Approximate values: calculated results with some random noise added.

Here the E_seg relative to the bulk for substitutional C on Si site 1 of plane 3, with 4 Si nearest neighbors, in sample 3 of an amorphous Ni0.50Si0.50 contact to Si is given by approximate r2SCAN (VASP, relaxed) as about -0.01 eV.
According to approximate hybrid DFT (HSE06), the (0/1−) CTL below the CBM for the (O_{i}–Au_{Si}) defect complex in diamond cubic Si equals 0.62 eV.
This section concerns interfacial Zn occupying Al or Ga lattice sites in the Al0.5Ga0.5As/GaAs(001) heterostructure (1.56×10¹⁴ per cm²), whose partition energy in Al0.5Ga0.5As relative to GaAs in approximate hybrid DFT (HSE06) is 0.11 eV.
Using approximate r2SCAN+rVV10 with HSE06 band edges, we find that the conduction band offset (LaOCl relative to HgI2) for a LaOCl/HgI2 heterobilayer is about 1.9 eV.
